Estimated by a model fitted to DFT

With ML-HSE06, we obtain for a complex of Ag incorporated on the Hf sublattice and Ba incorporated on the Hf sublattice in monoclinic HfO2 a binding energy (positive if they attract) (Ag_Hf(-1) + Ba_Hf(-2) → Ag_Hf–Ba_Hf(-3)) of 0.99 eV. With surrogate HSE06, we obtain for a complex of B incorporated on the Si sublattice and Hf incorporated on the C sublattice in 4H-CSi a binding energy (positive if they attract) (Fermi level at mid-gap) of 1.88 eV.